Machine-learning estimates, not calculations

monoclinic titanium monoxide (001) on top of tetragonal titanium trialuminide (112) / ML-r2SCAN+rVV10 / work of separation: 2.28 J/m^2